We used a machine-learned model to estimate what the named method would give for every value below; these are not calculations or measurements. Some random noise has been added.

Based on surrogate HSE06, the binding energy (cost of moving the two defects far apart, all species neutral) for the nearest-neighbour configuration of substitutional vanadium on the Si site and Pt on the Si sublattice in Si is estimated at 1.9 eV.
Surrogate r2SCAN+rVV10 relaxed work of adhesion for the Ir(001)/ZrSiO4(100) (zircon structure) interface with 0.81 ML of C (remark: this method failed a lab check: a work of adhesion's change between two substrates): about 0.7 J/m2.
Surrogate r2SCAN+rVV10 | Sn(100) on CoSi2(111) (fluorite structure) with a sheet density of 9.8e14 S atoms per cm² trapped beneath the film (remark: this method has passed no lab check, and failed one on pairs that react) | work of separation after relaxation | 1.10 J/m²
For the 1NN complex of the N interstitial with one Br atom in place of a host S atom in WS2 (P63/mmc), the pairing energy (isolated neutral defects minus neutral pair, positive if bound) expected from surrogate HSE06 is about 0.14 eV.
For an added Ti atom on top of the layer taken up by the Mo vacancy in monolayer MoTe2 (remark: all defects neutral), the pair binding energy at the surrogate HSE06 level of theory is about 4.2 eV.
Here the relaxed separation work (lower of the values for leaving the impurity on the film or on the substrate) for Co(0001) on In2O3(01-12) (corundum structure) with 7.9e14 atoms/cm² of F trapped beneath the film (remark: not checked against measurements) is given by surrogate r2SCAN as about 1.3 J/m2.
We consider a single Bi atom replacing Ge in the first coordination shell of the C_i defect in SiGe, for which the surrogate HSE06 neutral-state binding energy is about 0.9 eV.
The predicted relaxed work of adhesion for a layer of Zr(0001) on a substrate of Ti-ended aluminium diboride-type TiB2(0001) with N at a coverage of 0.17 ML sandwiched between them (remark: this method has passed no lab check, and failed one on pairs that react), using surrogate r2SCAN+rVV10, is about 4.6 J/m2.
We consider a single Fe interstitial at the interface between Pd5In3 and Si(111) (remark: an idealized interface), for which the surrogate r2SCAN segregation energy per dopant atom is -1.4 eV.
In surrogate HSE06, the total binding energy (neutral cluster relative to all its separate neutral parts, positive if bound) associated with the vacancy-dopant cluster BiZnV in silicon is about 4.0 eV.
Surrogate HSE06 puts the pairwise binding energy for θ-Al2O3 containing N occupying one O site and one W atom in an interstitial position as nearest neighbours (remark: all defects neutral) at 5.5 eV.
What does surrogate r2SCAN+rVV10 give for the relaxed work of separation of a layer of Tl(0001) on a substrate of TaN-ended TaN(11-21) (ε-TaN structure) with 1.0e15 H atoms per square centimetre sandwiched between them (remark: this method has passed no lab check, and failed one on pairs that react)? about 0.74 J/m2.
